Q: What does ML-r2SCAN+rVV10 with HSE06 band edges give for the 1T-TaS2/SnO monolayer junction (remark: this method failed a lab check)?
A: The barrier height ΦBn is 2.81 eV.

Task: estimate the ML-r2SCAN with HSE06 band edges result for Co2P on SiGe(001) (remark: this method failed a lab check).
Answer: barrier height ΦBn 0.69 eV